Surrogate-model predictions

Task: estimate the ML-estimated HSE06 result for Au on Si's site next to Pd on Si's site in diamond cubic Si (space group Fd-3m).
Answer: binding energy Eb (positive means attraction) for Au_Si′ + Pd_Si′ -> (Au_Si–Pd_Si)′′ 1.37 eV

Q: What does ML-estimated HSE06 give for the P–Ti complex (P_Zr–Ti_Zr) in monoclinic zirconium oxide?
A: The binding energy Eb (positive means attraction) for P_Zr^{••} + Ti_Zr^{••} -> (P_Zr–Ti_Zr)^{••••} is 0.12 eV.

Q: What does surrogate HSE06 give for Ca on In's site next to Cd on In's site in bixbyite In2O3 (space group Ia-3)?
A: The binding energy Eb (positive means attraction) for Ca_In′ + Cd_In^{×} -> (Ca_In–Cd_In)′ is 0.29 eV.

Task: estimate the ML-estimated HSE06 result for the Nb–Ti complex (Nb_Hf–Ti_Hf) in monoclinic hafnium dioxide.
Answer: binding energy Eb (positive means attraction) for Nb_Hf′ + Ti_Hf′′ -> (Nb_Hf–Ti_Hf)′′′ -0.35 eV

Q: What does ML-HSE06 give for the Sc–O complex (Sc_Hf–O_i) in monoclinic ordered Hf0.5Zr0.5O2 (space group Pc, #7) (ordered mixed crystal)?
A: The binding energy Eb (positive means attraction) for neutral defects is 0.67 eV.

Task: estimate the ML-estimated HSE06 result for the P–F complex (P_Ga–F_i) in wurtzite gallium(III) nitride (space group P6_3mc, #186).
Answer: binding energy Eb (positive means attraction) for Fermi level at the valence band maximum -0.35 eV

Task: estimate the estimated HSE06 result for Nb on Al's site next to interstitial Be in alpha-Al2O3 (space group R-3c).
Answer: binding energy Eb (positive means attraction) for Nb_Al^{×} + Be_i^{••} -> (Nb_Al–Be_i)^{••} 0.63 eV

Q: What does ML-predicted HSE06 give for the Zn–Co complex (Zn_Si–Co_i) in 4H-silicon carbide (space group P6_3mc, #186)?
A: The binding energy Eb (positive means attraction) for neutral defects is 4.24 eV.